Product: Ba0.08Li0.92TiTe2
ML-estimated energy gap: 0.00 electronvolts
In the case of Mo2GaRbS8, the room-temperature ML-estimated bandgap is 2.05 electron-volts.
Nominal ML-estimated bandgap of La0.23In0.02Ga0.69Al0.06N: 3.46 eV
Caption: NbIn0.9Co0.1O4 unit cell. ML-estimated band gap: 4.5 eV.